{"compound": "Li3DyP2", "space_group": "Pca21, No. 29", "method": "ML-r²SCAN", "electronic dielectric constant": 8.9}
{"compound": "ThS4C4", "space_group": "P4/n, No. 85", "method": "ML-r²SCAN", "bulk elastic modulus [GPa]": 39.8}
{"compound": "Ni(100)/monolayer BiOBr junction", "method": "ML-r²SCAN+rVV10 with HSE06 band edges", "remark": "this method failed a lab check", "electron Schottky barrier [eV]": -0.50}
{"compound": "Ni6MoO8", "space_group": "Fm-3m, No. 225", "method": "ML-r²SCAN+U", "enthalpy of formation [eV/atom]": -1.32}
{"compound": "trigonal Rb2GeF6", "method": "ML-HSE", "electronic dielectric constant": 2.04}
{"compound": "LaMoN3", "space_group": "R-3c", "system": "neutral N vacancy, N-rich", "method": "ML-r²SCAN", "E_form [eV]": 0.43}
{"compound": "BeCr2V2Se8", "space_group": "Imm2, No. 44", "method": "ML-HSE", "estimated energy gap [eV]": 0.03}
{"compound": "body-centered cubic Pd", "system": "dilute In impurity", "method": "ML-r²SCAN", "impurity solution energy relative to its pure element [eV]": -1.98}
{"compound": "Ag", "space_group": "P63/mmc, No. 194", "system": "dilute Cr impurity", "method": "ML-r²SCAN", "impurity solution energy relative to its pure element [eV]": 0.75}
{"compound": "P4/nmm Ba2OTe(001) on Pnma YScO3(100)", "method": "ML-r²SCAN+rVV10 with HSE06 band edges", "valence band offset ΔEv (positive if lower in the substrate) [eV]": 2.18}
{"compound": "Y2Pt3Si", "space_group": "R-3m, No. 166", "method": "ML-r²SCAN", "bulk elastic modulus [GPa]": 162}
{"compound": "TiN/Si(110) interface, with As segregation", "method": "ML-r²SCAN", "specific interface energy γi [J/m²]": 1.67}